Values estimated by a neural network (not calculations)

ML-HSE06 predicts that Sr3Ca4Ge4O18 in Pm has a predicted bandgap energy of 4.62 eV.
ML-HSE06 gives Y11AuF36 in P1 a predicted bandgap energy of 3.39 eV.
ML-HSE06 predicts that Ag3CrCl8 in C222 has a predicted bandgap energy of 0.00 eV.
ML-HSE06 gives ZnMnCr4Se8 in F-43m a predicted bandgap energy of 1.31 eV.
ML-HSE06 gives MgIn2SnP4 in F-43m a predicted bandgap energy of 1.61 eV.
ML-HSE06 predicts that Ba2(PO4)I in P2_1/c has a predicted bandgap energy of 5.57 eV.
ML-HSE06 predicts that Li2NbAgSe3S in P-6m2 has a predicted bandgap energy of 0.66 eV.
ML-HSE06+D3 predicts that AuAt in F-43m has a predicted bandgap energy of 0.25 eV.